Task: estimate the ML-r2SCAN meta-GGA result for Mg solute in Ni at 650 K.
Answer: GB segregation free energy -0.6 eV

Q: What does ML-r2SCAN meta-GGA give for Mg solute in Ni at 800 K?
A: The GB segregation free energy is -0.5 eV.

Task: estimate the ML-r2SCAN meta-GGA result for Zr solute in hcp Co at 650 K.
Answer: GB segregation free energy -0.9 eV

Q: What does ML-r2SCAN meta-GGA give for Al in Ru at 400 K?
A: The GB segregation free energy is -0.4 eV.

Q: What does ML-r2SCAN meta-GGA give for Sc in Al at 450 K?
A: The GB segregation free energy is -0.4 eV.

Q: What does ML-r2SCAN meta-GGA give for Tc solute in Cu at 900 K?
A: The GB segregation free energy is -0.3 eV.

Q: What does ML-r2SCAN meta-GGA give for Al solute in W at 550 K?
A: The GB segregation free energy is -0.6 eV.

Q: What does ML-r2SCAN meta-GGA give for Si solute in Ni at 800 K?
A: The GB segregation free energy is -0.4 eV.

Q: What does ML-r2SCAN meta-GGA give for O in Au at 650 K?
A: The GB segregation free energy is -0.4 eV.

Q: What does ML-r2SCAN meta-GGA give for Mg solute in Ag at 600 K?
A: The GB segregation free energy is -0.1 eV.

Q: What does ML-r2SCAN meta-GGA give for O solute in Ag at 450 K?
A: The GB segregation free energy is -0.4 eV.

Task: estimate the ML-r2SCAN meta-GGA result for Mg solute in Ni at 700 K.
Answer: GB segregation free energy -0.6 eV

Task: estimate the ML-r2SCAN meta-GGA result for O in Ni at 450 K.
Answer: GB segregation free energy -1.3 eV

Task: estimate the ML-r2SCAN meta-GGA result for F solute in Al at 650 K.
Answer: GB segregation free energy -0.7 eV

Q: What does ML-r2SCAN meta-GGA give for Rh in Ta at 600 K?
A: The GB segregation free energy is -0.6 eV.

Task: estimate the ML-r2SCAN meta-GGA result for P solute in Ir at 550 K.
Answer: GB segregation free energy -1.8 eV

Task: estimate the ML-r2SCAN meta-GGA result for W solute in Pt at 900 K.
Answer: GB segregation free energy 0.0 eV

Q: What does ML-r2SCAN meta-GGA give for Zn solute in Mo at 650 K?
A: The GB segregation free energy is -0.5 eV.

Task: estimate the ML-r2SCAN meta-GGA result for Mn solute in Pt at 750 K.
Answer: GB segregation free energy 0.1 eV

Task: estimate the ML-r2SCAN meta-GGA result for K in Ru at 600 K.
Answer: GB segregation free energy -1.7 eV

Task: estimate the ML-r2SCAN meta-GGA result for Mg solute in Ag at 650 K.
Answer: GB segregation free energy -0.1 eV

Task: estimate the ML-r2SCAN meta-GGA result for Rh solute in Mo at 800 K.
Answer: GB segregation free energy -1.2 eV

Task: estimate the ML-r2SCAN meta-GGA result for S solute in Ru at 450 K.
Answer: GB segregation free energy -1.7 eV

Q: What does ML-r2SCAN meta-GGA give for Li solute in Pt at 450 K?
A: The GB segregation free energy is 0.0 eV.